Formula; Method; Remark; Static relative permittivity
melt-quenched amorphous Ge12In9Sn15Te64; ML-r2SCAN; a learned potential made the glass; 35